Estimates for ideal, clean interfaces

Pb(001) on a calcite-structured CaCO₃(101̄4) substrate by surrogate r2SCAN+rVV10 (remark: this method failed a lab check: a work of adhesion's change between two substrates) -> reversible work per unit area to separate the interface into two free surfaces 0.33 J/m^2
orthorhombic Cr₃C₂(100) on top of cubic Pd₃Sn(110) by surrogate r2SCAN+rVV10 -> work per unit area to separate the interface into two free surfaces 3.69 J/m^2
Pnma CoB(110) on Fm-3m LaS(100) by surrogate r2SCAN+rVV10 -> work per unit area to separate the interface into two free surfaces 2.5 J/m^2
tetragonal Ti₄O₅(100) on top of tetragonal NbP(001) by surrogate r2SCAN+rVV10 -> work per unit area to separate the interface into two free surfaces 3.47 J/m^2